ML-DFT (r2SCAN) gives SrTi$_3$Fe$_4$Sn$_3$P$_2$Rh in No. 119 a resistivity at 300 K of 98 μΩ cm.

ML-DFT (r2SCAN) gives YCoSi$_2$ in No. 63 a resistivity at 300 K of 23.5 μΩ cm.

ML-DFT (r2SCAN) gives RhGa$_4$Al in No. 140 a resistivity at 300 K of 67 μΩ cm.

ML-DFT (r2SCAN) gives Nb2BC in Cmcm a resistivity at 300 K of 27.6 μΩ cm.

ML-DFT (r2SCAN) gives Tb$_2$ScH$_3$ in No. 63 a resistivity at 300 K of 55 μΩ cm.

ML-DFT (PBEsol) gives Ag$_7$Ga$_2$ in No. 164 a resistivity at 300 K of 6.8 μΩ cm.

ML-DFT (r2SCAN) predicts that Be$_5$As$_2$IrPt$_3$ in No. 147 has a resistivity at 300 K of 26.5 μΩ cm.

ML-DFT (r2SCAN) gives ordered Hf$_{0.125}$Zr$_{0.875}$N in No. 225 a resistivity at 300 K of 17.0 μΩ cm.

ML-DFT (r2SCAN) gives SrLaAl$_2$Ga$_2$ in No. 194 a resistivity at 300 K of 59 μΩ cm.

ML-DFT (r2SCAN) gives V$_2$Cr$_2$Mo$_2$As$_5$ in No. 8 a resistivity at 300 K of 112 μΩ cm.

ML-DFT (r2SCAN) predicts that HfCoP2 in Cmcm has a resistivity at 300 K of 33.7 μΩ cm.

ML-DFT (PBEsol) gives Ti$_3$TlO in No. 63 a resistivity at 300 K of 62 μΩ cm.

ML-DFT (PBEsol) predicts that IrNiGa in No. 189 has a resistivity at 300 K of 33.2 μΩ cm.

ML-DFT (r2SCAN) gives Mg$_6$GaSi$_2$ in No. 71 a resistivity at 300 K of 29.0 μΩ cm.

ML-DFT (r2SCAN) gives Hf$_5$Sb$_3$ in No. 193 a resistivity at 300 K of 100 μΩ cm.

ML-DFT (r2SCAN) predicts that ZnHfAl in No. 26 has a resistivity at 300 K of 26.8 μΩ cm.

ML-DFT (r2SCAN) gives Ag$_3$ZnIn in No. 2 a resistivity at 300 K of 9.1 μΩ cm.

ML-DFT (r2SCAN) gives CuAl$_2$B$_2$ in No. 127 a resistivity at 300 K of 9.4 μΩ cm.

ML-DFT (r2SCAN) predicts that V$_6$Ni$_{14}$Sn$_3$P$_{11}$ in No. 62 has a resistivity at 300 K of 117 μΩ cm.

ML-DFT (r2SCAN) predicts that LaCoGa$_5$ in No. 1 has a resistivity at 300 K of 33.1 μΩ cm.

ML-DFT (r2SCAN) predicts that TiCoPtGa in No. 119 has a resistivity at 300 K of 34.0 μΩ cm.

ML-DFT (r2SCAN) predicts that SmZnNi in P-6m2 has a resistivity at 300 K of 33.5 μΩ cm.

ML-DFT (r2SCAN) predicts that Pd$_2$Ag in No. 62 has a resistivity at 300 K of 7.8 μΩ cm.

ML-DFT (r2SCAN) predicts that DyScIrAu in No. 216 has a resistivity at 300 K of 15.6 μΩ cm.